formula; theory; electron barrier height [eV]
Co(0001) on Y2Si2O7(110) (thortveitite structure); ML-r²SCAN+rVV10 with HSE06 band edges; 2.5
La(111) on Ca-ended CaZrO3(010) (orthorhombic perovskite structure); ML-r²SCAN+rVV10 with HSE06 band edges; 0.8
Ir(111)/MgF₂(100) stack; ML-r²SCAN+rVV10 with HSE06 band edges; 3.5
Sc(0001)/Sn-terminated SrSnO₃(010) stack; ML-r²SCAN+rVV10 with HSE06 band edges; 0.0
Ga(010) on Al2O3(11−20) (corundum structure); ML-r²SCAN+rVV10 with HSE06 band edges; 3.1
Sb(0001) on BaWO4(001) (scheelite structure); ML-r²SCAN+rVV10 with HSE06 band edges; 2.6
Pd(001)/α-silicon nitride-type Si₃N₄(0001) stack; ML-r²SCAN+rVV10 with HSE06 band edges; 4.4
Ti(0001) on MgCO3(10−14) (calcite structure); ML-r²SCAN+rVV10 with HSE06 band edges; 2.1
Au(111) on Hf-ended SrHfO3(101) (orthorhombic perovskite structure); ML-r²SCAN+rVV10 with HSE06 band edges; 3.3
Sn(100)/β-silicon nitride-type Si₃N₄(0001) stack; ML-r²SCAN+rVV10 with HSE06 band edges; 3.8
Tl(0001) on HfO2(001) (tetragonal zirconia structure); ML-r²SCAN+rVV10 with HSE06 band edges; 1.3
V(110)/SnO(001) stack; ML-r²SCAN+rVV10 with HSE06 band edges; -0.2
Cu(111)/PbO(001) stack; ML-r²SCAN+rVV10 with HSE06 band edges; 0.7
W(110)/Pb-terminated PbTiO₃(100) stack; ML-r²SCAN+rVV10 with HSE06 band edges; 0.7
Zn(0001)/LiF(110) stack; ML-r²SCAN+rVV10 with HSE06 band edges; 5.7
Mg(0001)/LiTaO₃(101̄0) stack; ML-r²SCAN+rVV10 with HSE06 band edges; 0.5
W(110)/4H-type SiC(101̄0) stack; ML-r²SCAN+rVV10 with HSE06 band edges; 1.5
RuAl(110)/YF₃(010) stack; ML-r²SCAN+rVV10 with HSE06 band edges; 3.7
Tl(0001)/LiNbO₃(112̄0) stack; ML-r²SCAN+rVV10 with HSE06 band edges; 0.6
Fe(110) on Sb2O3(100) (valentinite structure); ML-r²SCAN+rVV10 with HSE06 band edges; 1.1
In(101)/YTaO₄(010) stack; ML-r²SCAN+rVV10 with HSE06 band edges; 1.0
Ga(010)/LiAlO₂(100) stack; ML-r²SCAN+rVV10 with HSE06 band edges; 2.9
Ti(0001)/Li₂CO₃(001) stack; ML-r²SCAN+rVV10 with HSE06 band edges; 2.3
Ag(001)/B₂O₃(011̄1) stack; ML-r²SCAN+rVV10 with HSE06 band edges; 2.7